Surrogate-model predictions for possibly hypothetical materials (not first-principles results):

[ML-r2SCAN with HSE06's shift] Zr54Ag26Se20 glass (remark: a learned potential made the glass; this method failed a lab check): predicted Tauc gap = 2.32 eV
[ML-r2SCAN meta-GGA] BaCuMgInSe4 in P2_1: static relative permittivity = 11.2
[ML-r2SCAN meta-GGA] (013) Ti12NpSb3 surface in Pmmm: surface energy = 1.65 J/m²
[ML-r2SCAN meta-GGA] Ta2RuB2 in P4/mnc: shear modulus G = 173 GPa
[ML-r2SCAN meta-GGA] (111) CrNiPt6 surface in P4/mmm: work function φ = 4.98 eV
[ML-r2SCAN meta-GGA] CaCu2F8 in I-4: predicted bandgap energy = 1.73 eV
[ML-HSE06 with spin–orbit coupling] interface of In0.3125Al0.5Ga0.1875As with InAlAs (6.25% In) grown on InP(001) (remark: this method failed a lab check): barrier height for holes going from In0.3125Al0.5Ga0.1875As to In0.0625Al0.9375As = 0.15 eV
[ML-r2SCAN meta-GGA] Ca3Pb2O7 in Cmc2_1: static relative permittivity = 17.9
[ML-r2SCAN with hybrid band edges] 4H-SiC covered by a-Si0.8La0.2O1.16N0.5 (remark: a learned potential made the glass; this method failed a lab check): barrier height for electrons going from 4H-SiC to Si0.8La0.2O1.16N0.5 = 2.10 eV
[ML-r2SCAN+rVV10] SrAg2SiSe4 in I222: electron effective mass = 0.233 m₀
[ML-r2SCAN+rVV10] ZnGeAs2(110) (I-42d)/PbClF(001) (P4/nmm) junction (remark: this method failed a lab check): interfacial work of separation = 0.29 J/m²
[ML-r2SCAN meta-GGA] Cr3Zr on top of a-ZrO2 (remark: a learned potential made the glass): work of separation W_sep without relaxation = 3.63 J/m²
[ML-r2SCAN with HSE06 band edges] TiCr2/ZnO(000-1) contact (remark: this method failed a lab check): Schottky barrier Φn = 0.18 eV
[ML-r2SCAN+rVV10] YSe(100) (Fm-3m)/Na3AgO2(110) (Ibam) junction (remark: this method failed a lab check): interfacial work of separation = 1.44 J/m²
[ML-r2SCAN meta-GGA] Al2O3-HfO2-Ta2O5 glass (molar ratio 47.4:49.6:3) (remark: a learned potential made the glass): DC dielectric constant = 12.6
[ML-r2SCAN+U] CrGeWO6 in P42nm: shear modulus G = 134 GPa
[ML-r2SCAN on a learned potential's paths] AgSn2 in P1, migration of the tin interstitial, path: the easiest: diffusion barrier = 0.12 eV
[ML-r2SCAN with HSE06 band edges] PtSi/GaN(0001) contact (remark: this method failed a lab check): Schottky barrier Φn = 1.06 eV
[ML-r2SCAN+rVV10] Hf3Sc3In3Se5S10 in P2_12_12_1: isotopically pure average lattice thermal conductivity at 300 K (r2SCAN, BTE) = 1.94 W m⁻¹ K⁻¹
[ML-r2SCAN meta-GGA] CrPt11Au24 in P2/m: K0 = 183 GPa
[ML-r2SCAN with hybrid band edges] amorphous Hf1O1.71N0.19 on SiGe (remark: a learned potential made the glass; this method failed a lab check): barrier height for electrons going from SiGe to Hf1O1.71N0.19 = 1.81 eV
[ML-HSE06 hybrid DFT] Nb5Pt4Zn in P4/mmm: predicted bandgap energy = 0.00 eV
[ML-r2SCAN meta-GGA] largely disordered PtTi on top of a-SiO2 (remark: a learned potential made the glass): work of separation W_sep without relaxation = 2.62 J/m²
[ML-r2SCAN+rVV10 with HSE06 band edges] Bi3Se4(0001) (R-3m)/La2O3(110) (Ia-3) interface (remark: this method failed a lab check): Schottky barrier Φn = 3.39 eV